Note: every value here is a machine-learned estimate of the named method's result; none was calculated or measured. Some random noise has been added.

Surrogate HSE06 puts the binding energy (drop in energy from two distant neutral defects to one neutral pair) for the P-on-O substitution adjacent to one O atom in an interstitial position in ZrSiO4 (I41/amd) at 3.1 eV.
The short answer is that the surrogate HSE06 defect-defect binding energy for the 1NN complex of a single Sb atom replacing N with Bi occupying one N site in β-Si3N4 (remark: all defects neutral) is 0.44 eV.
The surrogate r2SCAN best-site segregation energy for substitutional Mg at the junction of Sc (hcp) and Ge(001) (remark: an idealized interface) is -1.36 eV.
Within the surrogate HSE06 approximation, the interstitial trapping energy for the Pt interstitial attached to a dopant-vacancy complex of composition B3V in germanium (remark: all defects neutral) takes the value about 4.2 eV.
Turning to Fe(110) in contact with CaO(001) (rock salt structure) across an interface containing 1.2e15 atoms/cm² of O (remark: this method failed a lab check: a work of adhesion's change between two substrates), the surrogate r2SCAN+rVV10 relaxed work of adhesion amounts to 0.7 J/m².
Q: What is the surrogate r2SCAN segregation energy (energy change on moving the dopant from inside the semiconductor to its most stable interface site) for one Ge atom in place of a host Si atom at the interface between amorphous Al2Ti2O7 and Si(001) (remark: an idealized interface; a learned potential made the glass)? A: 0.0 eV.
At the surrogate HSE06 level, the neutral-state binding energy for substitutional Sr on the Al site and one Ag atom in an interstitial position in adjacent positions in the zinc-blende AlAs lattice is 2.5 eV.
Estimated binding energy (neutral pair relative to its separate neutral parts, positive if bound) for Si containing interstitial Cl and an interstitial Na atom as nearest neighbours (surrogate HSE06): about 1.4 eV.
If surrogate HSE06 is used for the O_Se substitutional defect as a nearest neighbour of substitutional Sc on the Mo site in monolayer MoSe2, the resulting defect binding energy (pair and separate parts all uncharged, positive means bound) is 0.93 eV.
If surrogate r2SCAN is used for one C atom in place of a host Si atom at the plane of contact between YGe and Si(111) (remark: an idealized interface), the resulting energy of segregation (dopant at the optimal interface site minus dopant in the semiconductor) is -0.8 eV.
